{"compound": "CdS0.0625Se0.9375/Al0.5625Ga0.4375Sb heterojunction on a (001) GaSb substrate", "method": "ML-HSE06 with spin–orbit coupling", "remark": "this method failed a lab check", "electron barrier from the first layer into the second [eV]": 1.18}
{"compound": "In0.25Al0.75N/Al0.5625Ga0.4375N heterojunction on a (10−10) Al0.35Ga0.65N substrate", "method": "ML-HSE06 with spin–orbit coupling", "remark": "this method failed a lab check", "electron barrier from the first layer into the second [eV]": 0.60}
{"compound": "Zn0.6875Cd0.3125S0.3125Se0.6875/aluminum arsenide heterojunction on a (110) GaAs substrate", "method": "ML-HSE06 with spin–orbit coupling", "remark": "this method failed a lab check", "electron barrier from the first layer into the second [eV]": 0.43}
{"compound": "In0.6875Al0.3125As/GaP0.5Sb0.5 heterojunction on a (001) InAs0.625P0.375 substrate", "method": "ML-HSE06 with spin–orbit coupling", "remark": "this method failed a lab check", "electron barrier from the first layer into the second [eV]": 0.34}
{"compound": "Al0.875Ga0.125N/In0.125Al0.25Ga0.625N heterojunction on a (0001) GaN substrate", "method": "ML-HSE06 with spin–orbit coupling", "remark": "this method failed a lab check", "electron barrier from the first layer into the second [eV]": -1.21}
{"compound": "In0.125Ga0.875As/In0.4375Al0.5625As0.1875P0.8125 heterojunction on a (001) GaAs substrate", "method": "ML-HSE06 with spin–orbit coupling", "remark": "this method failed a lab check", "electron barrier from the first layer into the second [eV]": 0.30}
{"compound": "In0.625Al0.0625Ga0.3125As/In0.375Al0.625As0.75P0.25 on In0.0625Ga0.9375As(001)", "method": "ML-HSE06 with spin–orbit coupling", "remark": "this method failed a lab check", "electron barrier from the first layer into the second [eV]": 0.71}
{"compound": "In0.75Ga0.25As0.6875P0.3125/In0.4375Al0.5625As heterojunction on a (001) InP substrate", "method": "ML-HSE06 with spin–orbit coupling", "remark": "this method failed a lab check", "electron barrier from the first layer into the second [eV]": 0.58}